Rough figures, taken from calculations and perturbed at random

According to approximate HSE06, a substitutional Ba impurity at the Hf site paired with a substitutional In impurity at the Hf site in monoclinic HfO$_{2}$ has a pairing energy (energy released on pairing) for Fermi energy at mid-gap of -0.06 eV.